Machine-learning estimates, not calculations

According to surrogate r²SCAN+rVV10, a hexagonal SrAgP(0001)/gallium selenide (0001) (P6̄m2) junction has a work of separation of 0.61 J/m². According to surrogate r²SCAN+rVV10, I-42d MgSiAs2(001) on F-43m NbRuSb(100) has a work of separation of 2.3 J/m². At the surrogate r²SCAN+rVV10 level, a tungsten(111) (Im3̄m)/trigonal CaCd₂P₂(101̄1) junction (remark: this method failed a lab check: work of separation) shows a work of separation of 2.85 J/m². According to surrogate r²SCAN+rVV10, a hexagonal rhenium(101̄0)/cubic MgPd(111) junction has a work of separation of 3.29 J/m². At the surrogate r²SCAN+rVV10 level, a cubic erbium antimonide (100)/cubic V₃Ge(100) junction shows a work of separation of 2.07 J/m². According to surrogate r²SCAN+rVV10, a hexagonal aluminum diboride (0001)/orthorhombic rubidium trisulfide (010) junction (remark: this method failed a lab check: work of separation) has a work of separation of 1.65 J/m². At the surrogate r²SCAN+rVV10 level, Pm-3m Ni3Si(111) on P63/mmc MoSe2(0001) (remark: this method failed a lab check: work of separation) shows a work of separation of 1.09 J/m². According to surrogate r²SCAN+rVV10, a cubic TmAu(100)/tetragonal copper dialuminide (211) junction has a work of separation of 2.82 J/m². According to surrogate r²SCAN+rVV10, a hexagonal NdGa₂(101̄1)/rhombohedral antimony(0001) junction has a work of separation of 0.99 J/m². At the surrogate r²SCAN+rVV10 level, a cubic copper niobium sulfide (100)/orthorhombic molybdenum trioxide (100) junction shows a work of separation of 0.49 J/m². At the surrogate r²SCAN+rVV10 level, a hexagonal cobalt(101̄0)/rhombohedral diyttrium carbide (0001) junction shows a work of separation of 3.32 J/m². According to surrogate r²SCAN+rVV10, a hexagonal palladium silicide (0001)/hexagonal niobium gallium carbide (0001) junction has a work of separation of 4.59 J/m². According to surrogate r²SCAN+rVV10, a hexagonal tantalum disulfide (0001)/cubic tantalum(100) junction has a work of separation of 3.15 J/m². At the surrogate r²SCAN+rVV10 level, a hexagonal NbAu₂(101̄0)/trigonal discandium carbide (101̄0) junction shows a work of separation of 3.31 J/m². At the surrogate r²SCAN+rVV10 level, a cubic CoGa(111)/rhombohedral diyttrium carbide (0001) junction shows a work of separation of 3.22 J/m². At the surrogate r²SCAN+rVV10 level, a tetragonal SrTiN₂(001)/cubic Cu₃VS₄(100) junction shows a work of separation of 1.41 J/m². According to surrogate r²SCAN+rVV10, a cubic sodium(111)/monoclinic tantalum oxynitride (100) junction (remark: this method failed a lab check: work of separation) has a work of separation of 1.24 J/m². According to surrogate r²SCAN+rVV10, P63/mcm Ti5Si3(10-11) on C2/m In2Si2O7(010) (remark: this method failed a lab check: work of separation) has a work of separation of 3.46 J/m². At the surrogate r²SCAN+rVV10 level, the rhenium(0001)/niobium monoboride (010) (CrB type) interface (remark: this method has passed no lab check, and failed one on pairs that react) shows a work of separation of 4.85 J/m². At the surrogate r²SCAN+rVV10 level, a tetragonal Ba₂Nb₅O₉(001)/hexagonal Hf₃Al₃C₅(0001) junction shows a work of separation of 2.13 J/m². According to surrogate r²SCAN+rVV10, Pm-3m ScRh3(110) on R-3m Sr3V2O8(01-12) (remark: this method failed a lab check: work of separation) has a work of separation of 1.54 J/m². According to surrogate r²SCAN+rVV10, a cubic NdPt₂(100)/orthorhombic yttrium scandate (100) junction (remark: this method failed a lab check: work of separation) has a work of separation of 1.83 J/m². At the surrogate r²SCAN+rVV10 level, an orthorhombic yttrium scandate (001)/orthorhombic magnesium heptaboride (010) junction shows a work of separation of 1.8 J/m². At the surrogate r²SCAN+rVV10 level, a titanium disilicide (010) (Cmcm)/cubic rhodium(111) junction shows a work of separation of 5.12 J/m².